Estimates, from a fitted model

Columns: ML-estimated volume per atom [Å³ per atom]; ML-estimated enthalpy of formation ΔH_f [eV/atom]; ML-estimated coefficient of thermal conductivity [W/mK]; ML-estimated bulk modulus [GPa]
Zn₅Ni₀.₁Pd₀.₉ (F-43m, no. 216) 14.53 -0.29 49.2 109
Cd₀.₉Al₀.₁Cr₂Se₃.₉₃ 22.0 -0.74 2.77 80
Cu₂Sc₂Sr₃Sb₂O₅ 17.18 -2.40 2.36 83
Sr3Y2H2O5 15.13 -2.82 2.44 90
SnSrK₂S₄ 27.3 -1.43 1.27 24.1
AuHf₅Cl₄O₄ 17.46 -2.37 3.59 84
C₆F₅CoN₈ 13.72 -0.40 2.76 16.3
KCr₂FeH₄O₁₀ 11.94 -1.52 2.04 38.1
CuYZnSe₃ 22.3 -1.22 1.21 52
MnC₄H₁₂P₂O₁₄ 9.26 -1.28 1.74 27.4
HgRb₂AsO₄ (Cmc2₁, no. 36) 18.82 -1.53 0.91 36.7
LiAg₃Os₂O₆ 12.48 -0.89 2.42 123
In3As4 26.2 -0.20 2.75 47.1
LaAl2In3 24.2 -0.36 26.6 64
Sm3CoGeO7 12.98 -3.00 1.95 148
KNaMoAg2O5 16.26 -1.51 0.91 45.1
Fm-3m GaCuNi2 11.71 -0.28 89 167
K₂Se₃OF₁₂ 16.13 -2.03 0.79 16.5
CCl₂₀Cr₇Cs₃ 25.3 -1.54 0.98 18.3
PbTi₆Cs₂Cl₁₈ 25.8 -1.91 0.80 18.8
AgZr₂La₅S₅Se₇ 24.6 -2.04 0.88 64
ScLiRb₂I₆ 39.3 -1.56 0.52 13.8
AgCuZn₂ (Fm-3m, no. 225) 14.29 -0.07 149 109
Ru₂AgBa₃O₉ (P6₃/mmc, no. 194) 14.50 -1.97 1.31 101
K2CdSnTe4 33.9 -0.72 0.64 16.7
TlH₂SbF₁₀ 13.44 -1.99 0.90 16.4
DyNi₀.₉Fe₀.₁Ge₂ 17.43 -0.71 13.3 110
CrNdBrTe₄ 29.7 -0.90 1.69 35.5
Sr₂P₃HO₉ 13.11 -2.78 1.50 62
Ru₆H₇O₂P₂Cl 10.70 -0.54 8.9 98
Rb₂STiI₂O₁₂ 15.75 -1.52 1.06 38.8
AgSn₀.₈₅Bi₀.₁₅Se₂ 24.1 -0.33 0.392 56